Properties predicted by machine learning for real and hypothetical materials (not calculations)

ErAs deposited on diamond(110) | ML-r²SCAN with HSE06 band edges (remark: this method failed a lab check; 4f levels left out) | E_c − E_F at the interface: 4.1 eV
hexagonal BN(0001)/LaGaO₃(001) heterojunction | ML-r²SCAN+rVV10 with HSE06 band edges | VBM of BN relative to LaGaO₃: 0.9 eV
Pt(110)/1L MoSe₂ contact | ML-r²SCAN+rVV10 | unrelaxed W_sep: 1.5 J m-2
CuInS₂(110)/Au₂O₃(010) heterojunction | ML-r²SCAN+rVV10 with HSE06 band edges | VBM of CuInS₂ relative to Au₂O₃: 0.5 eV
Ho3AlO6 [Cmc21], (110) surface, from the bulk band edges | ML-DFT-r2SCAN (remark: 4f levels left out) | E_vac − E_VBM: 5.5 eV
Ta₃Pd metallic glass | ML-DFT-r2SCAN (remark: a learned potential made the glass; the modulus is about 15% above a fully relaxed glass's) | Young's modulus (Y): 134 GPa
β-Al₀.₂₅Ga₁.₇₅O₃–β-Al₁.₂₅In₀.₂₅Ga₀.₅O₃ heterointerface, pseudomorphic on β-Al₀.₇₅Ga₁.₂₅O₃(001) | an ML model of a dielectric-dependent hybrid + spin-orbit coupling (remark: this method failed a lab check) | VBM of β-Al₀.₂₅Ga₁.₇₅O₃ relative to β-Al₁.₂₅In₀.₂₅Ga₀.₅O₃: 0.2 eV
rhombohedral cerium gadolinium uranium oxide Ce₂Gd₂UO₁₀ [R3̄m], (011̄5) facet | ML-DFT-r2SCAN | E_vac − E_VBM: 6.3 eV
tetragonal cadmium protactinium bromide Cd₂PaBr₅ [I4/mmm] | ML-r²SCAN+rVV10 | estimated band-gap energy: 0.0 eV
Cu2RuO6 [Pbcn] | ML-DFT-r2SCAN | estimated band-gap energy: 0.0 eV
amorphous germanium-phosphorus-tellurium-selenium (13 at.% Ge, 28 at.% P, 33 at.% Te and 26 at.% Se) | ML-r²SCAN+rVV10 (remark: a learned potential made the glass) | mass per unit volume: 4.5 g/cm^3
orthorhombic barium vanadium oxide BaV₂O₆ [C222₁], barium diffusion via vacancies, ion charge: 2, path: the easiest | ML-HSE06 on a learned potential's paths | activation energy for migration: 1.6 eV
KAu2 [P6/mmm], (10-10) surface | ML-r²SCAN+rVV10 | surface energy: 0.7 J m-2
monoclinic C₆H₅PbN₅O₂ [C2/c] | ML-r²SCAN+rVV10 | estimated band-gap energy: 3.0 eV
Al(001) on Mo2N(100) (anti-anatase structure) | ML-r²SCAN+rVV10 (remark: this method failed a lab check) | interfacial work of separation: 3.0 J m-2
Co(0001) coating on baddeleyite-type HfO₂(111) | ML-r²SCAN+rVV10 with HSE06 band edges | E_c − E_F at the interface: 1.9 eV
a-In-Sn-Ga-Si-O (cation ratio In:Sn:Ga:Si = 36:26:23:15) | ML-r²SCAN+rVV10 (remark: a learned potential made the glass) | Young's modulus (Y): 107 GPa
hexagonal barium tantalum molybdenum oxide BaTa₂MoO₆ [P6̄2m] | ML-DFT-r2SCAN | CBM effective mass: 1.8 mₑ
cubic thulium scandium oxide TmSc₃O₆ [Ia3̄], (111) facet | ML-r²SCAN+rVV10 (remark: 4f levels left out) | E_vac − E_VBM: 6.2 eV
Sc₅Pb₃ deposited on GaAs(001) | ML-DFT-r2SCAN | interfacial energy: -0.9 J m-2
trigonal yttrium thallium copper sulfide Y₃Tl₃Cu₃S₁₀ [P3̄m1] | ML-DFT-r2SCAN | shear modulus μ: 19 GPa
Sr3Ca4Gd2Cu2Te6Se5 [Cmcm] | ML-r²SCAN+rVV10 | direction-averaged phonon thermal conductivity of the isotopically pure crystal at 300 K from the Boltzmann transport equation with r2SCAN: 1.8 W/m·K
a-Al-Hf-Ta-O (cation ratio Al:Hf:Ta = 51:30:19) | ML-r²SCAN+rVV10 (remark: a learned potential made the glass) | Young's modulus (Y): 141 GPa
cubic cerium nickel antimonide Ce₃Ni₃Sb₄ [I4̄3d] | ML-r²SCAN+rVV10 | estimated band-gap energy: 0.1 eV
K2Ba2Hf2TaPO12 [P21/m] | ML-DFT-r2SCAN (remark: without LO-TO splitting) | highest optical phonon frequency at Γ: 986 cm⁻¹
monoclinic AgBSTe [Cc] | ML-r²SCAN+D4 | estimated band-gap energy: 1.5 eV
Mo(110) coating on W₂B(101) | ML-r²SCAN+rVV10 (remark: this method failed a lab check) | interfacial work of separation: 5.4 J m-2
Cr2SnS5 [P41212], at 300 K | ML-DFT-r2SCAN | isotopically pure κ_ph: 10 W/m·K
amorphous As24Sb16Te48Se12 | ML-r²SCAN+D3 (remark: a learned potential made the glass) | ΔE_form: 0.0 eV atom⁻¹
HgSiN2 [Pna21] | ML-DFT-r2SCAN | static ε_r: 18
a-Y₃₈.₆Sr₃.₈O₄₉.₆N₈.₁ | ML-r²SCAN+rVV10 (remark: a learned potential made the glass) | mass per unit volume: 5.0 g/cm^3
trigonal GeO₆WZn [P312], tungsten diffusion via vacancies, ion charge: 3, path: the easiest | ML-HSE06 on a learned potential's paths | activation energy for migration: 2.6 eV